{"formula": "CdIn2MnO6", "sg": "R3, no. 146", "xc": "ML-r²SCAN+U", "estimated VBM–CBM gap [eV]": 2.0}
{"formula": "a-SiO2/(Ta,Sc)Ox/a-HfO2 (Ta:Sc = 75:25 in the interlayer)", "xc": "ML-r2SCAN", "remark": "a learned potential made the glass; this method failed a lab check; the HfO2 is largely crystalline", "ΔVT [V]": -0.12}
{"formula": "CoO7Ra2Sr2Y", "sg": "P21, no. 4", "xc": "ML-r²SCAN+U and HSE06", "high-frequency dielectric constant": 3.8}
{"formula": "Ca2Mn3O3Se2(110)", "sg": "Pbam, no. 55", "case": "from the bulk band edges", "xc": "ML-r2SCAN", "ionisation energy [eV]": 4.2}
{"formula": "Zn0.25Mg0.75S0.5625Se0.4375/Si0.3125Ge0.6875 heterojunction grown on Si0.25Ge0.75(001)", "xc": "ML-HSE06 with spin–orbit coupling", "remark": "this method failed a lab check", "valence band offset ΔEv (positive if lower in Si0.3125Ge0.6875) [eV]": -2.1}
{"formula": "Rb2TiO3", "sg": "P42/mbc", "case": "Ba on Rb's site", "xc": "ML-r²SCAN with HSE06 band edges", "remark": "further charges may be stable", "(0/+1) donor level above the valence band [eV]": 4.3}
{"formula": "Al7Sc42Si15Yb", "sg": "Immm, no. 71", "xc": "ML-r2SCAN", "shear modulus [GPa]": 57}
{"formula": "In0.125Ga0.875As/GaAs0.9375Sb0.0625 heterojunction grown on Al0.75Ga0.25As(001)", "xc": "ML-HSE06 with spin–orbit coupling", "remark": "this method failed a lab check", "conduction band offset ΔEc (positive if lower in In0.125Ga0.875As) [eV]": 0.1}
{"formula": "P-6m2 TaN(11-20) on Cmc21 Mg2PN3(100), fit 2", "xc": "ML-r²SCAN+rVV10", "remark": "this method failed a lab check", "work of interfacial separation [J m⁻²]": 2.4}
{"formula": "Cu(001) deposited on PbO(001)", "xc": "ML-r²SCAN+rVV10 with HSE06 band edges", "Ec − EF at the interface [eV]": 0.6}
{"formula": "Al2MgO9Ta2", "sg": "Cc, no. 9", "xc": "ML-r2SCAN", "formation enthalpy [eV atom⁻¹]": -3.1}
{"formula": "Nd2S2Se2Zn(22-1)", "sg": "C2, no. 5", "case": "from the bulk band edges", "xc": "ML-HSE06", "remark": "4f levels left out", "ionisation energy [eV]": 5.8}
{"formula": "Mg36Nb5.4B3.6O55 glass", "xc": "ML-r²SCAN+rVV10", "remark": "a learned potential made the glass", "ΔE_form [eV atom⁻¹]": -2.9}
{"formula": "In0.6875Ga0.3125As0.8125P0.1875/In0.5Al0.5As0.875P0.125 heterojunction grown on GaSb(001)", "xc": "ML-HSE06 with spin–orbit coupling", "remark": "this method failed a lab check", "valence band offset ΔEv (positive if lower in In0.5Al0.5As0.875P0.125) [eV]": 0.2}
{"formula": "Si3Au on amorphous HfSiO4", "xc": "ML-r2SCAN", "remark": "a learned potential made the glass; this method failed a lab check", "effective work function [eV]": 4.2}
{"formula": "Au3Bi4La3", "sg": "I-43d, no. 220", "case": "Sn_Bi", "xc": "ML-HSE06", "remark": "further charges may be stable", "(0/+1) donor level above the valence band [eV]": 0.1}